InGaP (In content 68.75%)/InAlAs (In content 87.5%) heterojunction (substrate: In$_{0.625}$Ga$_{0.375}$As(001)) | ML-HSE06 + SOC (remark: this method failed a lab check) | VBM of In$_{0.6875}$Ga$_{0.3125}$P relative to In$_{0.875}$Al$_{0.125}$As: -0.29 eV
Al3CoSe3O3 (P-1) | ML-r2SCAN+U | E$_{form}$: -1.87 eV/atom